# ML estimates for materials that may not exist (not calculations)

We ran ML-HSE06 on a native In interstitial in Al3InO6 (C2/c, No. 15) (remark: further charges may be stable) and found that its charge-state transition level (0/−) referenced to the VBM is 4.79 eV.
We ran ML-r2SCAN+rVV10 with HSE06 band edges on a substitutional N impurity at the Te site in AlAgTeSe (I212121, No. 24) (remark: further charges may be stable) and found that its charge-state transition level (0/−) referenced to the VBM is 0.09 eV.
When Ni on Ta's site in Li5TaO5 (C2/m) is calculated with ML-r2SCAN with HSE06 band edges (remark: further charges may be stable), the charge-state transition level (0/−) referenced to the VBM is 1.43 eV.
We ran ML-r2SCAN with HSE06 band edges on a substitutional C impurity at the N site in HfCdN2 (I-42d, No. 122) (remark: further charges may be stable) and found that its charge-state transition level (0/−) referenced to the VBM is 1.35 eV.
We ran ML-r2SCAN+rVV10 with HSE06 band edges on a substitutional N impurity at the S site in InAgTeS (Cc, No. 9) (remark: further charges may be stable) and found that its charge-state transition level (0/−) referenced to the VBM is 0.16 eV.
We ran ML-HSE06 on a substitutional N impurity at the S site in SrB2S4 (P21/c, No. 14) (remark: further charges may be stable) and found that its charge-state transition level (0/−) referenced to the VBM is 0.72 eV.
We ran ML-HSE06 on an As vacancy in BaSi6SeAs8 (Imm2, No. 44) (remark: further charges may be stable) and found that its charge-state transition level (0/−) referenced to the VBM is 0.74 eV.
When a substitutional P impurity at the O site in Ba2SiO4 (I-42d, No. 122) is calculated with ML-r2SCAN with HSE06 band edges (remark: further charges may be stable), the charge-state transition level (0/−) referenced to the VBM is 3.15 eV.
We ran ML-r2SCAN with HSE06 band edges on a substitutional Te impurity at the O site in MgO2 (Pa-3, No. 205) (remark: further charges may be stable) and found that its charge-state transition level (0/−) referenced to the VBM is 4.83 eV.
We ran ML-DD-RSH-CAM on a substitutional C impurity at the P site in SnGa2MgP4 (P-1, No. 2) (remark: further charges may be stable) and found that its charge-state transition level (0/−) referenced to the VBM is 0.12 eV.
When Sb on Se's site in HgIn4As4Se (R3m) is calculated with ML-r2SCAN+rVV10 with HSE06 band edges (remark: further charges may be stable), the charge-state transition level (0/−) referenced to the VBM is 0.08 eV.
When a substitutional C impurity at the N site in Ga7InN8 (Cm, No. 8) is calculated with ML-r2SCAN with HSE06 band edges (remark: further charges may be stable), the charge-state transition level (0/−) referenced to the VBM is 0.82 eV.
We ran ML-DD-RSH-CAM on a substitutional N impurity at the S site in SiS2 (Ibam, No. 72) (remark: further charges may be stable) and found that its charge-state transition level (0/−) referenced to the VBM is 2.06 eV.
When a substitutional N impurity at the S site in MgS (R3m, No. 160) is calculated with ML-HSE06 (remark: further charges may be stable), the charge-state transition level (0/−) referenced to the VBM is 1.31 eV.
When a Li-on-K antisite in PaLiKSe3 (Cmcm, No. 63) is calculated with ML-r2SCAN+rVV10 with HSE06 band edges (remark: further charges may be stable), the charge-state transition level (0/−) referenced to the VBM is 2.22 eV.
We ran ML-DD-RSH-CAM on a Mg-on-S antisite in MgDy2S4 (Pnma, No. 62) (remark: further charges may be stable; 4f levels left out) and found that its charge-state transition level (0/−) referenced to the VBM is 3.98 eV.
When a substitutional Sb impurity at the Se site in AlGaCu2Se2S2 (C2, No. 5) is calculated with ML-HSE06 (remark: further charges may be stable), the charge-state transition level (0/−) referenced to the VBM is 0.99 eV.
When Mg on In's site in ZnInAsSe (R3m) is calculated with ML-r2SCAN+rVV10 with HSE06 band edges (remark: further charges may be stable), the charge-state transition level (0/−) referenced to the VBM is 0.03 eV.
When Fe on Al's site in Sr3Al2S6 (C2/c) is calculated with ML-HSE06 (remark: further charges may be stable), the charge-state transition level (0/−) referenced to the VBM is 1.79 eV.
We ran ML-HSE06 on Ta on Si's site in Zn2GeSiN4 (I-4) (remark: further charges may be stable) and found that its charge-state transition level (0/−) referenced to the VBM is 4.09 eV.
When Sc vacancy in Sc4Hf5Ge8Se24 (Cm) is calculated with ML-r2SCAN with HSE06 band edges (remark: further charges may be stable), the charge-state transition level (0/−) referenced to the VBM is 0.04 eV.
We ran ML-r2SCAN with HSE06 band edges on interstitial Y in La4Y6Ga2O17 (P-6m2) (remark: further charges may be stable) and found that its charge-state transition level (0/−) referenced to the VBM is 2.90 eV.
We ran ML-r2SCAN with HSE06 band edges on a N vacancy in TcLi5N4 (Pmmn, No. 59) (remark: further charges may be stable) and found that its charge-state transition level (0/−) referenced to the VBM is 3.21 eV.
When a Se vacancy in CuSrSeF (P4/nmm, No. 129) is calculated with ML-r2SCAN with HSE06 band edges (remark: further charges may be stable), the charge-state transition level (0/−) referenced to the VBM is 2.34 eV.